Surrogate-model predictions for possibly hypothetical materials (not first-principles results):

We ran ML-r²SCAN+rVV10 on ordered La4Sc4P3Se2.5S2.5 in R-3m and found that its absorptive part ε2 of the complex permittivity for 633 nm light is 2.4.